Estimates for ideal, clean interfaces

cubic CdS(110) covered by CuCrO2(1-102) by ML-predicted r2SCAN+rVV10 => work of separation 0.69 J/m²